Estimated by a model fitted to DFT

zinc-blende boron arsenide [F-43m], diffusion of the Zr(B)-V(B) complex, q = -1 by ML-predicted r²SCAN -> migration barrier 3.64 eV
α-quartz SiO2 [P3221], Ag on Si's site next to Zn on Si's site by surrogate HSE06 (remark: shallow levels aren't counted) -> trap level Et − Ev (-4/-5) 5.29 eV
gallium arsenide, complex of fluorine replacing arsenic and selenium replacing arsenic by ML-HSE06 (remark: shallow levels aren't counted) -> trap level Et − Ev (+3/+1) 0.33 eV
aluminum arsenide, germanium diffusing interstitially, q = 0 by estimated r²SCAN -> migration barrier 0.94 eV
rutile (titanium dioxide), complex of boron replacing titanium and carbon replacing oxygen by ML-predicted HSE06 -> binding energy Eb (> 0 is attractive) for B(Ti)[-1] + C(O)[-2] -> (B(Ti)–C(O))[-3] 0.35 eV
θ-Al2O3 [C2/m], Mg on Al's site next to interstitial Li by ML-estimated HSE06 (remark: shallow levels aren't counted) -> trap level Et − Ev (+1/0) 0.12 eV
silicon, complex of boron at a substitutional site and fluorine at a substitutional site by estimated HSE06 -> binding energy Eb (> 0 is attractive) for neutral pair from neutral constituents 1.65 eV
bixbyite indium oxide [Ia-3], tungsten diffusing interstitially, q = +2 by estimated r²SCAN -> migration barrier 1.76 eV